1. amorphous lanthanum hafnium strontium oxide (La0.59Hf0.22Sr0.19O1.515): ML-r2SCAN (remark: a learned potential made the glass) low-frequency dielectric constant 22
2. amorphous Hf-Y-O (cation ratio Hf:Y = 76:24): ML-r2SCAN (remark: a learned potential made the glass) low-frequency dielectric constant 19
3. amorphous Al69Ca31 oxide: ML-r2SCAN (remark: a learned potential made the glass) low-frequency dielectric constant 10
4. amorphous lutetia: ML-r2SCAN (remark: a learned potential made the glass) low-frequency dielectric constant 15
5. amorphous yttrium tantalum boron oxide (Y0.46Ta0.28B0.26O1.78): ML-r2SCAN (remark: a learned potential made the glass) low-frequency dielectric constant 16
6. amorphous Ni54Al46 oxide: ML-r2SCAN (remark: a learned potential made the glass) low-frequency dielectric constant 10
7. amorphous GaCaBON (30.4 at.% Ga, 7.1 at.% Ca, 7.1 at.% B, 39.3 at.% O and 16.1 at.% N): ML-r2SCAN (remark: a learned potential made the glass) low-frequency dielectric constant 11
8. amorphous Si58C42 oxynitride with 10% N: ML-r2SCAN (remark: a learned potential made the glass) low-frequency dielectric constant 4.3
9. amorphous Ca60Ti40 oxynitride with 45% N: ML-r2SCAN (remark: a learned potential made the glass) low-frequency dielectric constant 18
10. amorphous Hf-Si-B-O (cation ratio Hf:Si:B = 76:12:12): ML-r2SCAN (remark: a learned potential made the glass) low-frequency dielectric constant 15
11. amorphous SiHfON (30.1 at.% Si, 9 at.% Hf, 26.2 at.% O and 34.7 at.% N): ML-r2SCAN (remark: a learned potential made the glass) low-frequency dielectric constant 10
12. amorphous hafnium zirconium scandium yttrium oxide (Hf0.63Zr0.17Sc0.12Y0.08O1.9): ML-r2SCAN (remark: a learned potential made the glass) low-frequency dielectric constant 20